Machine-learning estimates (not simulated directly)

crystal & symmetry & case & method & remark & ionization potential [eV] \\
\hline
praseodymium(III) hydride(010) slab & Pnnm, No. 58 & - & ML-r²SCAN & 4f levels left out & 4.87 \\
RbScGe$_2$O$_6$(10-1) slab & C2/c, No. 15 & - & ML-r²SCAN & - & 6.58 \\
BaSrSnS$_3$(01-12) slab & P3m1, No. 156 & - & ML-r²SCAN+rVV10 & - & 4.05 \\
K$_4$CdBi$_2$(110) slab & C222$_1$, No. 20 & - & ML-r²SCAN+rVV10 & - & 2.66 \\
Cu$_2$Th$_3$S$_7$(10-2) slab & P2$_1$/c, No. 14 & - & ML-r²SCAN & - & 5.46 \\
DyPrS3 & Pnma & (100) surface & ML-r²SCAN+rVV10 & 4f levels left out & 6.21 \\
SrBi2PdO6 & Cmcm & (110) surface & ML-r²SCAN & - & 4.20 \\
LiScS2 & P4/mcc & (111) surface & ML-r²SCAN & - & 5.59 \\
Na$_2$MgF$_4$(211) slab & Pbam, No. 55 & - & ML-r²SCAN & - & 7.50 \\
SnV$_2$O$_5$(10-1) slab & P2$_1$/c, No. 14 & - & ML-r²SCAN+U+rVV10 & - & 5.21 \\
RbAlGe$_2$P$_4$(100) slab & I-4, No. 82 & - & ML-r²SCAN & - & 4.63 \\
ZnAl2P2S & Pmn21 & (120) surface & ML-r²SCAN+rVV10 & - & 5.98 \\
Tl$_3$SnCl$_5$(10-1) slab & C2/m, No. 12 & - & ML-r²SCAN+rVV10 & - & 5.67 \\
Ba$_3$SrNb$_2$O$_9$(10-11) slab & P-3m1, No. 164 & - & ML-r²SCAN & - & 4.08 \\
Lu$_3$BO$_6$(011) slab & Pnma, No. 62 & - & ML-r²SCAN & - & 5.76 \\
Sr5O2(TaO4)2 & P4212 & (100) surface & ML-r²SCAN & - & 4.11 \\
Cu$_5$TaO$_6$(001) slab & C2/m, No. 12 & - & ML-r²SCAN+U+rVV10 & - & 5.49 \\
K$_3$Cr$_2$Co$_3$RhSe$_9$(010) slab & Pc, No. 7 & - & ML-r²SCAN & - & 3.89 \\
aluminium arsenate(01-1) slab & P-1, No. 2 & - & ML-r²SCAN & - & 7.99 \\
Sr$_9$As$_2$S$_6$(100) slab & Pnma, No. 62 & - & ML-r²SCAN & - & 3.09 \\
C$_{29}$H$_{33}$BNO$_2$P(1-10) slab & P1, No. 1 & - & ML-r²SCAN+rVV10 & - & 5.18 \\
antifluorite dicalcium germanide(110) slab & - & - & ML-r²SCAN & - & 3.15 \\
PdNb$_2$O$_6$(010) slab & P-1, No. 2 & - & ML-r²SCAN+U+rVV10 & - & 6.68 \\
Sr$_3$In$_2$P$_4$(100) slab & C2/c, No. 15 & - & ML-r²SCAN+rVV10 & - & 3.53 \\
SrZnTe$_2$(010) slab & Pca2$_1$, No. 29 & - & ML-r²SCAN+rVV10 & - & 4.98 \\
Tm$_2$GeO$_5$(001) slab & Pnma, No. 62 & - & ML-GGA-PBEsol & 4f levels left out & 5.96 \\
Ba$_3$Ga$_4$O$_9$(01-12) slab & R32, No. 155 & - & ML-r²SCAN & - & 4.69 \\
Al$_5$Sb$_3$Te$_3$(111) slab & P222$_1$, No. 17 & - & ML-r²SCAN+rVV10 & - & 5.22 \\
Ba$_2$Cd(BO$_3$)$_2$(11-3) slab & C2/m, No. 12 & - & ML-r²SCAN & - & 4.82 \\
BeMg$_3$GeN$_4$(010) slab & Cm, No. 8 & - & ML-r²SCAN & - & 4.39 \\
Y2BiInO7 & P-1 & (001) surface & ML-r²SCAN & - & 5.82 \\
PoTeSe(001) slab & P2$_1$/m, No. 11 & - & ML-r²SCAN+rVV10 & - & 5.39 \\